Within ML-DD-RSH-CAM, interstitial H in Ho2PdO4 in Cmce (remark: further charges may be stable; 4f levels left out) is found to have a transition level ε(0/−) measured from the VBM of 2.7 eV.

An Al antisite on the Te site (Al_Te) in CuAlTe2 in I-42d, #122 was studied in ML-HSE06 (remark: further charges may be stable), where its transition level ε(0/−) measured from the VBM equals 1.1 eV.

Within ML-r2SCAN+rVV10 with HSE06 band edges, a Cd antisite on the Se site (Cd_Se) in ordered Cd0.25Zn0.75Se in Amm2, #38 (remark: further charges may be stable) is found to have a transition level ε(0/−) measured from the VBM of 2.1 eV.

Within ML-r2SCAN with HSE06 band edges, W on Nb's site in Ca2LaNbO6 in Pc (remark: further charges may be stable) is found to have a transition level ε(0/−) measured from the VBM of 4.5 eV.

Within ML-r2SCAN with HSE06 band edges, an Al dopant on a Ge site (Al_Ge) in Ca2GeO4 in I4/mmm, #139 (remark: further charges may be stable) is found to have a transition level ε(0/−) measured from the VBM of 1.0 eV.

A Fe dopant on a Mg site (Fe_Mg) in MgCN2 in R-3m, #166 was studied in ML-r2SCAN with HSE06 band edges (remark: further charges may be stable), where its transition level ε(0/−) measured from the VBM equals 4.2 eV.

A Mn-site vacancy (V_Mn) in Li3Mn4CuP4 in Pccm, #49 was studied in ML-r2SCAN+rVV10 with HSE06 band edges (remark: further charges may be stable), where its transition level ε(0/−) measured from the VBM equals 0.3 eV.

A S dopant on a Zr site (S_Zr) in ZnZrN2 in P3m1, #156 was studied in ML-r2SCAN with HSE06 band edges (remark: further charges may be stable), where its transition level ε(0/−) measured from the VBM equals 1.8 eV.

An O-site vacancy (V_O) in Ag2MgSiSe3O in Cm, #8 was studied in ML-DD-RSH-CAM (remark: further charges may be stable), where its transition level ε(0/−) measured from the VBM equals 2.0 eV.

N on O's site in P2O5 in Fdd2 was studied in ML-DD-RSH-CAM (remark: further charges may be stable), where its transition level ε(0/−) measured from the VBM equals 4.4 eV.

A Na dopant on a C site (Na_C) in C5H3NI2 in Fmm2, #42 was studied in ML-HSE06 (remark: further charges may be stable), where its transition level ε(0/−) measured from the VBM equals 1.5 eV.

An Ag-site vacancy (V_Ag) in AgClF4 in I4/mcm, #140 was studied in ML-r2SCAN with HSE06 band edges (remark: further charges may be stable), where its transition level ε(0/−) measured from the VBM equals 1.2 eV.

Within ML-r2SCAN with HSE06 band edges, a C-site vacancy (V_C) in NaAlC in P4/nmm, #129 (remark: further charges may be stable) is found to have a transition level ε(0/−) measured from the VBM of 2.1 eV.

An O dopant on a F site (O_F) in YF3 in Pnma, #62 was studied in ML-HSE06 (remark: further charges may be stable), where its transition level ε(0/−) measured from the VBM equals 4.3 eV.

Within ML-HSE06, a F dopant on a Te site (F_Te) in LiCuCdSiTe4 in I-4, #82 (remark: further charges may be stable) is found to have a transition level ε(0/−) measured from the VBM of 1.1 eV.

A N dopant on an O site (N_O) in Bi3Ga5O12 in Ia-3d, #230 was studied in ML-r2SCAN with HSE06 band edges (remark: further charges may be stable), where its transition level ε(0/−) measured from the VBM equals 1.0 eV.

Cl on O's site in MgSn2O5 in Cmcm was studied in ML-r2SCAN with HSE06 band edges (remark: further charges may be stable), where its transition level ε(0/−) measured from the VBM equals 3.7 eV.

Al on Mg's site in CaMgGe in Pnma was studied in ML-HSE06 (remark: further charges may be stable), where its transition level ε(0/−) measured from the VBM equals 0.4 eV.

Within ML-HSE06, a C dopant on an O site (C_O) in CuInO2 in P6_3/mmc, #194 (remark: further charges may be stable) is found to have a transition level ε(0/−) measured from the VBM of 1.2 eV.

Within ML-DD-RSH-CAM, Ge on P's site in CdP2 in P43212 (remark: further charges may be stable) is found to have a transition level ε(0/−) measured from the VBM of 0.8 eV.

Within ML-r2SCAN with HSE06 band edges, a Ti dopant on a Nb site (Ti_Nb) in Sr2BNbO6 in C2/m, #12 (remark: further charges may be stable) is found to have a transition level ε(0/−) measured from the VBM of 1.0 eV.

A S antisite on the Zn site (S_Zn) in Tm2ZnCdS5 in I2_12_12_1, #24 was studied in ML-r2SCAN with HSE06 band edges (remark: further charges may be stable; 4f levels left out), where its transition level ε(0/−) measured from the VBM equals 1.5 eV.

A Ta antisite on the Sc site (Ta_Sc) in ScTaO4 in I4_1/a, #88 was studied in ML-HSE06 (remark: further charges may be stable), where its transition level ε(0/−) measured from the VBM equals 5.3 eV.

P vacancy in MgGeP2 in I-42d was studied in ML-HSE06 (remark: further charges may be stable), where its transition level ε(0/−) measured from the VBM equals 1.1 eV.